Values estimated by a neural network for possibly hypothetical materials (not calculations)

Crystal; Symmetry; Case; Method; Remark; (1+/0) donor level above the valence band [eV]
Nb2BaO6; Pbam; W(Nb); ML-r²SCAN with HSE06 band edges; further charges may be stable; 3.58
Te2Se; P6_3mc; Br(Se); ML-r²SCAN+rVV10 with HSE06 band edges; further charges may be stable; 0.79